Machine-learning estimates, not calculations

ML-HSE06 gives a nearest-neighbor pair of interstitial Ni and Li on the Ga site in wurtzite GaN a binding energy (positive if they attract) (Li_Ga(-2) + Ni_i(0) → Li_Ga–Ni_i(-2)) of 0.99 eV.
estimated HSE06 gives S on O's site next to interstitial Cu in ferroelectric orthorhombic HfO2 (remark: shallow levels aren't counted) a -2/-3 level, VBM-referenced of 5.88 eV.
surrogate HSE06 predicts that Ti on the Cu site beside a Sb atom occupying a Cu site in cuprite Cu2O (remark: shallow levels aren't counted) has a transition level above valence band (+3/+2) of 0.4 eV.
surrogate HSE06 gives I on O's site next to interstitial Li in β-Ga2O3 a fixed-charge binding energy (q = +2) of -0.24 eV.
ML-HSE06 gives a single Mn atom replacing Al directly beside a single Mn atom replacing Al in wurtzite AlN an equilibrium binding energy at mid-gap of -0.06 eV.
surrogate HSE06 predicts that Ta on B's site next to interstitial Cr in h-BN (P63/mmc) has a charge-neutral pair binding energy of 2.74 eV.
estimated HSE06 predicts that Au interstitial [-1] in tetragonal ZrO2 has a migration barrier of 1.23 eV.
ML-estimated r2SCAN predicts that F on Ge moving with a neighbouring V_Ge in charge state 0 in Ge (diamond-cubic) has an activation energy for migration of 1.41 eV.
estimated HSE06 gives the nearest-neighbour configuration of an extra C atom between lattice sites and interstitial Na in α-quartz SiO2 a binding energy with the Fermi level at the conduction band's bottom of 1.43 eV.
ML-HSE06 gives Ag on the Sn sublattice and the F_O substitutional defect on neighbouring sites in rutile SnO2 a fixed-charge binding energy for Ag_Sn(-3) + F_O(+1) → Ag_Sn–F_O(-2) of 1.88 eV.
ML-estimated HSE06 predicts that substitutional Ca on the Ga sublattice next to Fe in place of one Ga atom in zinc-blende GaAs has a pair binding energy at total charge -1 of 0.09 eV.
surrogate HSE06 gives the first-neighbour pair formed by Li substituting for Ga and Be at a site normally held by In in In0.5Ga0.5As, with In and Ga in alternate (001) planes (the real alloy is mostly random) (remark: shallow levels aren't counted) an energy of the 0/-1 transition above the valence band top of 0.12 eV.
ML-predicted HSE06 gives substitutional manganese on the zinc sublattice paired with a chromium interstitial in wurtzite ZnO an association energy for Mn_Zn(0) + Cr_i(+1) → Mn_Zn–Cr_i(+1) of 0.69 eV.
surrogate HSE06 predicts that substitutional Ca on the In sublattice beside As substituting for O in bixbyite In2O3 has a binding energy of the pair in charge state +2 of 1.9 eV.
ML-estimated HSE06 gives Ge on Al's site next to interstitial vanadium (V, which isn't a vacancy) in α-Al2O3 (R-3c) (remark: shallow levels aren't counted) a trap level Et − Ev (+/0) of 4.85 eV.
ML-estimated HSE06 gives a complex of Ag on the Si site and substitutional Au on the Si sublattice in silicon (remark: shallow levels aren't counted) a 0/-1 level, VBM-referenced of 0.69 eV.
estimated HSE06 predicts that an extra Cr atom between lattice sites next to Be at a site normally held by C in cubic diamond (C) (remark: shallow levels aren't counted) has a thermodynamic +1/0 level above the valence band of 1.75 eV.
ML-HSE06 gives Cu atom at an interstitial site [-1] in Si2N2O (orthorhombic) a migration barrier of 0.41 eV.
surrogate HSE06 gives a P_Al substitution beside a Ga atom occupying an Al site in zinc-blende AlAs a binding energy with the Fermi level at the valence band's top of 0.05 eV.
surrogate HSE06 gives Sb on Be's site next to interstitial Cl in wurtzite BeO a binding energy when E_F lies at the valence band's top of -2.73 eV.
estimated HSE06 gives the Fe_i-H_i complex in β-Si3N4 (remark: shallow levels aren't counted) a +2/+1 level, VBM-referenced of 1.79 eV.
ML-estimated HSE06 predicts that a vacancy on the Te sublattice immediately neighbouring one Hf atom in place of a host Cd atom in zinc-blende CdTe (F-43m) has an association energy for Hf_Cd(+2) + v_Te(0) + e⁻ → Hf_Cd–v_Te(+1) of 0.46 eV.
estimated r2SCAN predicts that O migration by the vacancy mechanism in SiC (P63mc) (4H, on C's site, paired with a vacancy of C, charge -1) has a hopping barrier for long-range diffusion of 3.24 eV.
surrogate HSE06 predicts that one Sc atom in place of a host Sn atom adjacent to a single Si atom replacing Sn in α-SnO (P4/nmm) has a stabilization energy of the pair in Sc_Sn(-1) + Si_Sn(0) → Sc_Sn–Si_Sn(-1) of 0.11 eV.
ML-estimated HSE06 predicts that Ga at a site normally held by O adjacent to the Zr-on-Y substitution in cubic Y2O3 (Ia-3) has a binding energy, neutral complex from neutral partners of 2.73 eV.
estimated HSE06 predicts that the O vacancy and one K atom in place of a host In atom side by side in InGaZnO4 (P2/m) (an ordered alloy) has a complex binding energy, K_In(-1) + v_O(+2) → K_In–v_O(+1) of 1.44 eV.
estimated r2SCAN predicts that the +2 state of Co(i) in MgO (Fm-3m) (rock-salt) has a kinetic barrier to long-range diffusion of 0.56 eV.
surrogate r2SCAN gives the +2 state of interstitially diffusing Be in rhombohedral YOF a hopping barrier for long-range diffusion of 0.99 eV.
ML-HSE06 predicts that Al substituting for W paired with a vacant W site in 2H-WSe2 has a pair binding energy at total charge -2 of 0.87 eV.
ML-predicted HSE06 gives interstitial F beside substitutional Sc on the Ga sublattice in zinc-blende GaP (F-43m) an energy released by the reaction Sc_Ga(0) + F_i(-1) → Sc_Ga–F_i(-1) of 0.46 eV.
estimated r2SCAN predicts that diffusing P interstitials in the +1 charge state in HfZrO4 (ordered ferroelectric) has a migration enthalpy of 1.05 eV.